Estimates for ideal, clean interfaces

film of trigonal Rb2PtC2(10-10) on cubic Si(100) by ML-estimated r²SCAN+rVV10 => work of separation 1.04 J/m²
Be(0001) bonded to NaF(001) by ML-estimated r²SCAN+rVV10 (remark: this method failed a lab check: a work of adhesion's change between two substrates) => work of separation 0.31 J/m²
film of hexagonal NdGa2(0001) on α-GaGeTe(0001) by ML-estimated r²SCAN+rVV10 (remark: this method failed a lab check: work of separation) => work of separation 1.44 J/m²
film of monoclinic HfSe3(001) on rhombohedral ZnPdF6(0001) by ML-estimated r²SCAN+rVV10 => work of separation 0.36 J/m²
Fd-3m Ag2MoO4(111) on F-43m BAs(111)B by ML-estimated r²SCAN+rVV10 => work of separation 1.57 J/m²
Fm-3m Ag(100) on Pm-3m Ti3AlC(111) by ML-estimated r²SCAN+rVV10 => work of separation 2.84 J/m²
film of CsCl-type HoRh(111) on tetragonal FePd(101) by ML-estimated r²SCAN+rVV10 => work of separation 3.34 J/m²
Pb(111) bonded to B-ended YB2(0001) by ML-estimated r²SCAN+rVV10 (remark: this method has passed no lab check, and failed one on pairs that react) => work of separation 2.25 J/m²
film of tetragonal Mo3B2(100) on cubic RbH(110) by ML-estimated r²SCAN+rVV10 (remark: this method failed a lab check: work of separation) => work of separation 1.56 J/m²
Fm-3m CaSe(100) on R3m CsGeI3(11-20) by ML-estimated r²SCAN+rVV10 => work of separation 0.23 J/m²
film of tetragonal V3B2(110) on orthorhombic BaCu2S2(001) by ML-estimated r²SCAN+rVV10 (remark: this method failed a lab check: work of separation) => work of separation 3.93 J/m²
film of CsCl-type TiRe(100) on cubic Sc2O3(100) by ML-estimated r²SCAN+rVV10 (remark: this method failed a lab check: work of separation) => work of separation 1.71 J/m²
film of fluorite-type DyH2(110) on cubic FeRh(110) by ML-estimated r²SCAN+rVV10 => work of separation 2.32 J/m²
film of cubic CoSi(110) on tetragonal Mo2N(001) by ML-estimated r²SCAN+rVV10 => work of separation 3.26 J/m²
Ti(0001) bonded to NaCl(110) by ML-estimated r²SCAN+rVV10 (remark: this method failed a lab check: a work of adhesion's change between two substrates) => work of separation 0.87 J/m²
Al(111) bonded to TiSi-ended Ti5Si3(10−11) by ML-estimated r²SCAN+rVV10 (remark: this method has passed no lab check, and failed one on pairs that react) => work of separation 2.5 J/m²